At the ML-PBEsol+U level, W4MoTi3S16 (space group No. 190) shows a static ε_r of 14.
According to ML-r2SCAN+U and HSE06, double perovskite WMnCa2O6 has a static ε_r of 24.
According to ML-r2SCAN and HSE06, Sr3Cs4F10 (space group No. 5) has a static ε_r of 9.
According to ML-r²SCAN, Tl2ZrLu2P2S10 (space group No. 92) has a static ε_r of 15.